Estimated by a model fitted to DFT

compound  functional  remark  interface separation energy [J m-2]
fcc Cu(100)/cubic Rb2Te(111) interface  ML-r2SCAN+rVV10  this method failed a lab check: work of separation  0.61